# Output of a DFT surrogate

[ML-r2SCAN+U and HSE06] Ni3CrO4(RuO4) (C2/m): electronic permittivity = 6.1
[ML-r2SCAN and r2SCAN+rVV10] Bi2GdGe2RbS10 (No. 15): electronic permittivity = 6.3
[ML-r2SCAN] BaO5Zn4 (No. 4): electronic permittivity = 4.2
[ML-HSE06] AlLa2NbO10SiTl2 (No. 14): electronic permittivity = 3.9
[ML-HSE06] KNdO2 (No. 141): electronic permittivity = 3.3
[ML-HSE06] CuSScSe (No. 156): electronic permittivity = 8
[ML-r2SCAN] Cs2BaSrI6 (P21/c): electronic permittivity = 3.0
[ML-HSE06] Rb2CoTe2 (P63): electronic permittivity = 4.5
[ML-r2SCAN] I6Ge2O7 (C2/m): electronic permittivity by r2SCAN = 4.4
[ML-r2SCANh] AgGa2NaS4 (No. 164): electronic permittivity = 5.4
[ML-r2SCAN] Ba2O7V2 (No. 36): electronic permittivity by r2SCAN = 4.3
[ML-r2SCAN] NaAgSc2O4 (P212121): electronic permittivity = 4.6
[ML-r2SCAN] Ba3O11Sc2Zn5 (No. 216): electronic permittivity = 4.1
[ML-r2SCAN] Ti3WN6 (Cmc21): electronic permittivity = 12
[ML-r2SCAN+U and HSE06] Be2F12PtRu (No. 148): electronic permittivity = 2.5
[ML-r2SCAN+U and HSE06] CoNiO12P4 (No. 15): electronic permittivity = 2.7